Estimated by a model fitted to DFT

Compound; Method; Work of separation [J/m²]
film of tetragonal Mo5Ge3(110) on cubic ScAl3(111); ML-predicted r²SCAN+rVV10; 3.1
film of m-LaVO4(001) on K2NiF4-type Ba2ZrS4(001); ML-predicted r²SCAN+rVV10; 0.8